Calculated results with some random noise added

approximate HSE06 hybrid DFT run on baddeleyite-type hafnium(IV) oxide, nearest-neighbor Si_Hf–Y_Hf pair (remark: the host may rearrange around Y_Hf(+1)) finished: binding energy (positive if bound) for (Si_Hf–Y_Hf)²⁺ from Si_Hf⁺ + Y_Hf⁺ = 0.66 eV